V₃I₉O₈ (P4/mmm, #123) was studied in ML-r2SCAN, where its resistivity at 300 K equals 48 μΩ cm. the Al₂SiTe (101) surface (I4̄2d, #122) (from the bulk band edges) was studied in ML-HSE06, where its ionization potential equals 5.1 eV. Within ML-r2SCAN, Cu₂Pd₃In₂ (C2/m, #12) is found to have a plasma frequency of 6.6 eV. bilayer Ni2Te3 was studied in ML-r2SCAN+rVV10 (remark: this method failed a lab check), where its work of separation equals 0.57 J/m². amorphous Sn76Na20W4 oxide was studied in ML-r2SCAN (remark: a learned potential made the glass), where its static dielectric constant equals 14. Within ML-r2SCAN+rVV10 with HSE06 band edges, an orthorhombic Y₃TaO₇(110)/rock-salt PbPo(100) stack is found to have a valence offset (film less substrate) of -3.3 eV. Cu₂In₂Zn₃TiSe₈ (R3m, #160) was studied in ML-r2SCAN, where its electronic permittivity by r2SCAN equals 9. Within ML-r2SCAN+rVV10, the C₄H₄Cl₄O₂Mg (111̄) surface (P2₁/c, #14) (from the bulk band edges) is found to have an ionization potential of 7.2 eV. Within ML-r2SCAN+rVV10, a-GeAsPTe (atomic ratio Ge:As:P:Te = 41:10:9:40) (remark: a learned potential made the glass) is found to have a formation energy of 0.1 eV/atom. Pt₃Ru on a-HfO₂, interfacial oxygen 2 nm⁻² was studied in ML-r2SCAN (remark: a learned potential made the glass), where its unrelaxed work of separation equals 2.0 J/m². N incorporated on the O sublattice (N_O) in Ti₃Zn₂O₈ (P31c, #159) was studied in ML-DD-RSH-CAM (remark: further charges may be stable), where its transition level above valence band (+1/0) equals 2.0 eV. A neutral vacancy on the Ti sublattice (V_Ti) in Pt₆TiZr₅ (Amm2, #38) (titanium-rich environment) was studied in ML-r2SCAN, where its formation energy equals 2.7 eV.